compound, theory, remark, result
cubic RuAl(110)/hexagonal Sr(0001) junction, ML-r2SCAN+rVV10, this method failed a lab check, work of separation 2.23 J/m²
"glassy SiO₂-Y₂O₃ (30.7 mol% Y₂O₃, balance SiO₂)", ML-r2SCAN meta-GGA, a learned potential made the glass, predicted gap with tail states 4.65 eV